These calculated values have been blurred a little, so none is exact.

Approximate HSE06 puts the binding energy (positive if they attract) (between neutral defects) for a bismuth–hydrogen defect pair (Bi_Ge–H_i) in diamond-cubic Ge at about 1.93 eV.
Property: binding energy (positive if they attract) (between neutral defects); system: N on O's site next to a vacancy of Sn in alpha-SnO (P4/nmm); approximate HSE06 value: about -0.87 eV.
Approximate HSE06 puts the binding energy (positive if they attract) (between neutral defects) for Ti on Al's site next to interstitial H in alpha-Al2O3 (R-3c) at about 1.6 eV.
The binding energy (positive if they attract) (between neutral defects) that approximate HSE06 assigns to a gallium–hafnium defect pair (Ga_Al–Hf_Al) in θ-Al2O3 (C2/m, no. 12) is about -0.36 eV.
Approximate HSE06 binding energy (positive if they attract) (between neutral defects) for a calcium–manganese defect pair (Ca_Ga–Mn_Ga) in wurtzite GaN: 0.80 eV.
Applied to O on P's site next to a vacancy of P in zinc-blende GaP (F-43m) (remark: the host may rearrange around O_P–v_P(0); O_P–v_P can rearrange into a lower defect; v_P can rearrange into a lower defect), approximate HSE06 gives the binding energy (positive if they attract) (between neutral defects) as about 1.36 eV.
Estimated binding energy (positive if they attract) (between neutral defects) for B on Si's site next to interstitial O in 4H-SiC (P63mc) (remark: B_Si–O_i can rearrange into a lower defect) (approximate HSE06): about 2.1 eV.
Approximate HSE06 predicts the binding energy (positive if they attract) (between neutral defects) for Si on Al's site next to interstitial N in wurtzite AlN (P63mc) to be about 3.87 eV.
